Surrogate-model predictions

HfO2 (Pca21), Fe_Hf with a neighbouring V_Hf with charge -4, polar orthorhombic
functional: surrogate r2SCAN
diffusion barrier: 2.41 eV

YOF (R-3m), substitutional Fe on the Y sublattice diffusing with a Y vacancy in the -2 charge state, rhombohedral
functional: surrogate HSE06
energy barrier for diffusion (excluding formation): 2.94 eV

hexagonal La2O3, Cl_O + V_O complex in charge state +3
functional: surrogate r2SCAN
migration barrier: 1.38 eV

SiC, He interstitial carrying total charge +2, 3C
functional: surrogate r2SCAN
rate-limiting migration barrier: 2.04 eV

CaF2 (Fm-3m), K on the Ca site paired with a Ca vacancy [-3], fluorite-type
functional: ML-r2SCAN
kinetic barrier to long-range diffusion: 2.36 eV

anatase TiO2, -1 state of P on interstitial sites
functional: ML-HSE06
rate-limiting migration barrier: 1.45 eV

Au (Fm-3m), Ca migration by the vacancy mechanism, fcc, on Au's site, paired with a vacancy of Au
functional: ML-r2SCAN
hopping barrier for long-range diffusion: 0.95 eV

C, O_C–V_C complex in the 0 charge state, diamond-cubic
functional: estimated r2SCAN
migration barrier: 6.14 eV

BN (F-43m), Au migration by the interstitial mechanism, zinc-blende, charge -1
functional: ML-estimated r2SCAN
activation energy for migration: 1.43 eV

SiO2, interstitial N with charge +1, α-quartz
functional: ML-predicted r2SCAN
migration barrier: 1.35 eV

HfSiO4, Mn on interstitial sites [+3], zircon-type
functional: surrogate r2SCAN
hopping barrier for long-range diffusion: 0.63 eV

zinc-blende CdTe, Pt_int(0)
functional: surrogate HSE06
long-range migration barrier: 0.72 eV

bixbyite In2O3, Cr(i) with charge +4
functional: estimated HSE06
diffusion barrier: 1.42 eV

Sc2O3 (Ia-3), Pt interstitial in charge state 0, bixbyite
functional: ML-r2SCAN
activation energy for migration: 1.5 eV

Al2O3 (C2/m), Ru interstitial in charge state +4, θ-phase
functional: ML-estimated HSE06
migration enthalpy: 1.99 eV

BeO (P63mc), iron hopping via vacancies, wurtzite, on Be's site, paired with a vacancy of Be, charge -2
functional: surrogate r2SCAN
migration energy: 2.48 eV

GaP, mobile interstitial B in charge state +3, zinc-blende
functional: ML-estimated r2SCAN
diffusion barrier: 1.19 eV

cuprite Cu2O, Al on interstitial sites in charge state +3
functional: surrogate r2SCAN
migration barrier: 0.87 eV

Ge (Fd-3m), Y migration by the vacancy mechanism, diamond-cubic, on Ge's site, paired with a vacancy of Ge, charge -2
functional: ML-predicted HSE06
migration barrier: 2.03 eV

Si, interstitial W atom, q = -1, diamond-cubic
functional: ML-HSE06
migration energy: 1.62 eV

AlN (P63mc), Ar_i(0), wurtzite
functional: surrogate r2SCAN
migration energy: 1.08 eV

ZnTe, +2 state of F(Te) diffusing via V(Te), zinc-blende
functional: ML-predicted r2SCAN
migration barrier: 1.68 eV

LaAlO3 (R-3c), vanadium migration by the interstitial mechanism, rhombohedral, charge +1
functional: ML-predicted r2SCAN
migration barrier: 1.96 eV